formula & symmetry & system & theory & remark & result \\
\hline
Pd(100)/1L WSSe (Se side down) & - & - & ML-r²SCAN+rVV10 & - & rigid work of separation 1.32 J m⁻² \\
Fm$\bar{3}$m NbN(100)/R$\bar{3}$m NaInSe$_{2}$(10$\bar{1}$4) & - & - & ML-r²SCAN+rVV10 with HSE06 band edges & this method failed a lab check & n-SBH -0.06 eV \\
Ag2MgSiTe2S2 & Fmm2 & Mn on Si's site, in the growth that favours it most & ML-r²SCAN with HSE06 band edges & further charges may be stable & formation energy ΔE$_{f}$ with the Fermi level at the center of the bandgap 0.57 eV \\
Ga$_{3}$MgBa$_{2}$ & Imm2 & - & ML-DFT-r2SCAN & - & estimated electronic band gap 0.00 eV \\
Fm-3m Pd(110) on F-43m SiGe(110) & - & - & ML-r²SCAN+rVV10 with HSE06 band edges & this method failed a lab check & n-SBH 0.82 eV \\
Mn$_{3}$CuPt$_{2}$La$_{3}$ & P$\bar{6}$2m & - & ML-DFT-r2SCAN & - & shear modulus 28.7 GPa \\
Sr3MgGe2O8 & C2/c & (310) surface & ML-DFT-r2SCAN & - & valence band maximum below the vacuum level 6.12 eV \\
MoCo$_{4}$Ni$_{8}$Mn$_{2}$Si & R$\bar{3}$m & (01$\bar{1}$2) slab & ML-DFT-r2SCAN & - & surface energy γ 2.33 J m⁻² \\
Ag2ZrPt3 & Cmmm & - & ML-DFT-r2SCAN & - & estimated electronic band gap 0.00 eV \\
Pu3Si2 & P21/c & - & ML-DFT-r2SCAN & - & shear modulus 39.2 GPa \\
Ba$_{0.5}$Ca$_{0.5}$SnO$_{3}$–K$_{0.5}$Ag$_{0.5}$Ta$_{0.75}$Sb$_{0.25}$O$_{3}$ heterointerface, coherently strained to (001)-oriented K$_{0.5}$Ag$_{0.5}$NbO$_{3}$ & - & - & an ML model of a dielectric-dependent hybrid + SOC & this method failed a lab check & barrier height for holes going from Ba$_{0.5}$Ca$_{0.5}$SnO$_{3}$ to K$_{0.5}$Ag$_{0.5}$Ta$_{0.75}$Sb$_{0.25}$O$_{3}$ -0.56 eV \\
MnPAsO$_{6}$ & Pbcn & (010) slab, from the bulk band edges & ML-DFT-HSE06 & - & valence band maximum below the vacuum level 9.13 eV \\